Rough figures, taken from calculations and perturbed at random

Within approximate hybrid DFT (HSE06), the (La_Hf + N_O) complex in o-HfO2 (Pca2_1) (remark: La_Hf–N_O(+4) has rearranged away from the named sites; La_Hf–N_O(+4) may not be converged) is found to have an ε(+4/+2) − E_v of 1.41 eV.